- trigonal CaAs₂O₆ in P-31m, tin atom occupying an arsenic lattice site: ML-DD-RSH-CAM (remark: further charges may be stable) (0/-) CTL above the VBM 2.84 eV
- ZnGa2O4 in Imma, In on Zn's site: ML-DD-RSH-CAM (remark: further charges may be stable) (0/-) CTL above the VBM 5.32 eV
- rhombohedral AlIn₃O₆ in R-3, magnesium atom occupying an indium lattice site: ML-r2SCAN with HSE06 band edges (remark: further charges may be stable) (0/-) CTL above the VBM 1.08 eV
- orthorhombic MoMg₃N₄ in Pmn2₁, carbon atom occupying a nitrogen lattice site: ML-r2SCAN with HSE06 band edges (remark: further charges may be stable) (0/-) CTL above the VBM 1.71 eV
- kesterite ZnAg₂SiSe₄, lithium atom occupying a zinc lattice site: ML-r2SCAN with HSE06 band edges (remark: further charges may be stable) (0/-) CTL above the VBM 0.10 eV
- Ra6SrZr(BO3)6 in R-3, Nb on Zr's site: ML-HSE (remark: further charges may be stable) (0/-) CTL above the VBM 4.00 eV
- CaCN2 in R-3m, Li on Ca's site: ML-r2SCAN with HSE06 band edges (remark: further charges may be stable) (0/-) CTL above the VBM 0.88 eV
- hexagonal BaLiAs in P-6m2, carbon atom occupying an arsenic lattice site: ML-r2SCAN+rVV10 with HSE06 band edges (remark: further charges may be stable) (0/-) CTL above the VBM 0.91 eV
- tetragonal Al₂CdTe₄ in I-4, arsenic atom occupying a tellurium lattice site: ML-r2SCAN+rVV10 with HSE06 band edges (remark: further charges may be stable) (0/-) CTL above the VBM 0.67 eV
- tetragonal CuGaO₂ (copper(I) gallium oxide) in I-42d, hydrogen interstitial: ML-HSE (remark: further charges may be stable) (0/-) CTL above the VBM 1.36 eV
- GeSe2 in Fdd2, Sb on Ge's site: ML-r2SCAN+rVV10 with HSE06 band edges (remark: further charges may be stable) (0/-) CTL above the VBM 1.46 eV
- Ag2In2TeSe3 in C2, N on Te's site: ML-r2SCAN+rVV10 with HSE06 band edges (remark: further charges may be stable) (0/-) CTL above the VBM 0.04 eV